None of the values below was calculated or measured; each is a machine-learned estimate of what the named method would yield. Some random noise has been added.

Note that the surrogate r²SCAN+rVV10 relaxed interfacial work of separation for W(110) on WO$_2$(111) with Ti at a coverage of 0.38 ML where the two meet (remark: this method has passed no lab check, and failed one on pairs that react) is 3.19 J m⁻².
Modelling Cr(110) in contact with VN(110) across an interface containing O at 0.58 monolayer coverage (remark: this method has passed no lab check, and failed one on pairs that react) with surrogate r²SCAN+rVV10, one finds that the impurity-modified work of separation is about 1.9 J m⁻².
In the surrogate r²SCAN description of Sn(100) on ZrN(110) with B at an areal density of 7.3 nm^-2 between them (remark: not checked against measurements), the relaxed work of separation (impurity left on the energetically preferred surface) is 1.49 J m⁻².
In surrogate r²SCAN+rVV10, the relaxed work of separation associated with rock salt-type TaN(001) covered first with S impurities at 1.4e15 cm⁻² and then with Cr(110) (remark: this method has passed no lab check, and failed one on pairs that react) is 0.8 J m⁻².
At the surrogate r²SCAN level, the interfacial work of separation (both surfaces relaxed, impurity retained by the one that binds it more strongly) for the TiAl(101)/Al-terminated V$_2$AlC(0001) boundary decorated with B at an areal density of 4.0 nm^-2 (remark: not checked against measurements) is 2.8 J m⁻².
The surrogate r²SCAN prediction for the work of adhesion (energy per area to part the interface into relaxed surfaces, leaving the impurity where the energy is lower) of Co(0001) on LaScO$_3$(100) with 10.2 atoms of S per square nanometre where the two meet (remark: not checked against measurements) is 0.3 J m⁻².
For the relaxed work of separation of Al(111) deposited over 3.4e14 Cr atoms per square centimetre on Hf-terminated HfB$_2$(0001) (remark: not checked against measurements), surrogate r²SCAN yields about 3.4 J m⁻².
At the surrogate r²SCAN level, the work of separation (relaxed separated slabs minus the joined interface, per unit area, with the impurity on its preferred side) for baddeleyite-type HfO$_2$(001) coated with Ni(111), with Cr at a coverage of 2/3 ML at the boundary (remark: not checked against measurements) is 1.8 J m⁻².
In the surrogate r²SCAN description of Ag(111) on SnO$_2$(100) with 11.9 H atoms per square nanometre trapped beneath the film (remark: not checked against measurements), the relaxed work of adhesion is about 0.1 J m⁻².
We consider YVO$_4$(100) covered first with 3.4e14 C atoms per square centimetre and then with CuPd(110) (remark: this method failed a lab check: a work of adhesion's change between two substrates), for which the surrogate r²SCAN+rVV10 relaxed work of separation is about 0.8 J m⁻².
As for the Fe(110)/baddeleyite-type ZrO$_2$(001) junction incorporating 1.3e15 atoms/cm² of F (remark: this method failed a lab check: a work of adhesion's change between two substrates), the relaxed interfacial work of separation with surrogate r²SCAN+rVV10 comes out at 1.36 J m⁻².
With surrogate r²SCAN+rVV10, the relaxed separation work (lower of the values for leaving the impurity on the film or on the substrate) for the interface between Ag(111) and IrO$_2$(110) containing 8.6 atoms/nm² of Al (remark: this method has passed no lab check, and failed one on pairs that react) is about 2.3 J m⁻².
